Estimated by a model fitted to DFT

We ran ML-estimated r2SCAN+rVV10 on tetragonal Nb5Te4(110) with a monoclinic CoGe(100) overlayer and found that its ideal work of separation is 1.38 J/m^2. We ran ML-estimated r2SCAN+rVV10 on RuAl(110) bonded to La-terminated La2SiO5(010) (remark: this method failed a lab check: a work of adhesion's change between two substrates) and found that its ideal work of separation is 1.19 J/m^2. We ran ML-estimated r2SCAN+rVV10 on rhombohedral NaYS2(10-14) with a cubic Ir(100) overlayer (remark: this method failed a lab check: work of separation) and found that its ideal work of separation is 1.72 J/m^2. We ran ML-estimated r2SCAN+rVV10 on trigonal TiSe2(0001) with a tetragonal YSi2(001) overlayer and found that its ideal work of separation is 0.45 J/m^2. We ran ML-estimated r2SCAN+rVV10 on orthorhombic GeS(100) with a hexagonal Mg(0001) overlayer (remark: this method failed a lab check: work of separation) and found that its ideal work of separation is 0.6 J/m^2. We ran ML-estimated r2SCAN+rVV10 on tetragonal SnO2(100) with an α-Li2O(111) overlayer and found that its ideal work of separation is 0.59 J/m^2. When P63/mmc SrIn2P2(10-10) on P-4m2 InGaP2(100) [zincblende (110)] is calculated with ML-estimated r2SCAN+rVV10, the ideal work of separation is 0.83 J/m^2. We ran ML-estimated r2SCAN+rVV10 on SiC(100) (F-43m) with a trigonal BaMg2P2(10-11) overlayer and found that its ideal work of separation is 2.34 J/m^2.